## CoO(ReO₄) (space group I4̄m2, No. 119)
ML-DD-RSH-CAM with spin-orbit coupling results
estimated band gap: 4.49 eV

## BaMg₂Tc₃O₉ (space group I4/mmm, No. 139)
ML-HSE06 hybrid DFT results
estimated band gap: 2.65 eV

## K₃YSe₃ (space group P2₁3, No. 198)
ML-HSE06 hybrid DFT results
estimated band gap: 3.48 eV

## LaGdTl2In13BiSe25 (space group P-1)
ML-G0W0 with spin-orbit coupling results
estimated band gap: 1.92 eV

## Y2Mg2O5 (space group P-1)
ML-HSE06 hybrid DFT results
estimated band gap: 5.56 eV

## TlZnP3O9 (space group Pbcm)
ML-HSE06 hybrid DFT results
estimated band gap: 6.00 eV

## YbMn₂As₂ (space group P3̄m1, No. 164)
ML-HSE06 hybrid DFT results
estimated band gap: 0.86 eV

## Ba₃Ni₂O₅ (space group C2, No. 5)
ML-HSE06 hybrid DFT results
estimated band gap: 2.96 eV